ML-r2SCAN gives monoclinic AlF4 [No. 14] a rigidity modulus of 36.4 GPa.
ML-r2SCAN predicts that amorphous Si53Y25Sc22 oxynitride with 23% N (remark: a learned potential made the glass) has a predicted bandgap with tail states of 3.51 eV.
ML-r2SCAN+rVV10 with HSE06 band edges gives MgGeO3(110) contacted by Nb(111) (remark: this method failed a lab check) a barrier height Φ_Bn of 0.38 eV.
ML-HSE06 + spin-orbit coupling gives the interface of GaPSb (31.25% Sb) with Al0.1875Ga0.8125As0.875P0.125 grown on InP(001) (remark: this method failed a lab check) a barrier height for electrons going from the first layer to the second layer of -0.12 eV.
ML-r2SCAN gives largely disordered La3Cr on HfO2, interfacial oxygen 2 nm⁻² (remark: a learned potential made the glass; this method failed a lab check) a metal gate effective work function of 3.32 eV.
ML-r2SCAN predicts that Y14Sc3Zn12Pd21 [Pmn21] has a Drude plasma energy ħΩ_p of 2.72 eV.
ML-r2SCAN gives a (1 1 1)-oriented surface of monoclinic Mo2Ni3 [No. 12] an electron work function of 4.53 eV.
ML-r2SCAN predicts that Zr5Ge3 on AlN(10-10) has a specific interfacial energy of 2.03 J m⁻².